Neural-network predictions for real and hypothetical materials (not simulated directly).

Calculations on Ni5In2Sb2 in C2/m with ML-r²SCAN yield a DOS at the Fermi level (SOC included) of 0.524 per eV per atom.